# Surrogate-model predictions for possibly hypothetical materials (not simulated directly)

compound	space group	system	theory	remark	result
Pt2O3	R-3	(0001) surface	ML-DFT-r2SCAN	-	surface energy 0.7 J m⁻²
Sb2TeSe2	R3m	-	ML-DFT-HSE06	-	optical permittivity ε_opt 25
BaNb2O6	Fd-3m	Ba-on-Nb antisite defect (Ba_Nb), in the growth environment that most promotes this defect	ML-r2SCAN with HSE06 band edges	further charges may be stable	formation energy with the Fermi level at midgap 4.1 eV
Al(NO3)2F	Fdd2	native N interstitial (N_i), in the growth environment that most promotes this defect	ML-r2SCAN+rVV10 with HSE06 band edges	further charges may be stable	formation energy with the Fermi level at midgap 4.1 eV
K2ZnCl4	P21	-	ML-r2SCAN+rVV10	-	estimated bandgap energy 5.2 eV
Pt3Rh5	Pbam	Rh–Pt exchange defect, charge: 0	ML-DFT-r2SCAN	-	antisite pair formation energy (nearby sites) 0.0 eV
CsPtIO6	P312	-	ML-DFT-r2SCAN	-	αV/3 at 300 K 9 ppm/°C
SrMn(AsO4)2	C2/m	-	ML-r2SCAN+U	-	E_form -1.9 eV/atom
amorphous As53In27B20 oxide	-	-	ML-r2SCAN+rVV10	a learned potential made the glass	Young modulus 58 GPa
Sc6AlTe2(11-21) surface	P-62m	-	an ML model of the study of adsorption in HSE06+D4 (starting from r2SCAN+rVV10's structures)	-	energy of adsorption of CO from the D4-corrected HSE06 hybrid functional -3.4 eV
SbAlTe3	Cc	Sb vacancy defect (Vac_Sb)	ML-DFT-HSE06	further charges may be stable	(0/+1) thermodynamic transition level above the valence band edge 0.2 eV
C14H11Br2N	P21	-	ML-r2SCAN+rVV10	-	hole effective mass 7 m_0